A fitted model's guesses for possibly hypothetical materials (not first-principles results)

ML-DFT-r2SCAN predicts that the (10-11) surface of Ga2Ti4N3 (R-3m) has an E_surf of 1.68 J/m2.
an ML model of a learned potential gives amorphous GaSiTeS (atomic ratio Ga:Si:Te:S = 11:18:20:51) a volumetric mass density of 2.99 g/cm^3.